# Predictions of a model fitted to DFT for real and hypothetical materials

Task: estimate the ML-r²SCAN result for the Y_Fe–Fe_Y double antisite in orthorhombic FeY (Pmma, No. 51) (charge: 0).
Answer: energy to exchange two nearby atoms 2.28 eV

Q: What does ML-r2SCAN+rVV10 with HSE06 band edges give for LaScO₃ (100) contacted by NdZn (100) (remark: this method failed a lab check; 4f levels left out)?
A: The electron barrier is 1.42 eV.